# ML estimates for possibly hypothetical materials

ML-DFT-r2SCAN predicts that ordered NbIn0.5Al1.5 [C2/m] has a ħω_p,min of 2.03 eV.
ML-DFT-r2SCAN predicts that Cr2Fe9Bi [P4/mmm] has a ħω_p,min of 2.43 eV.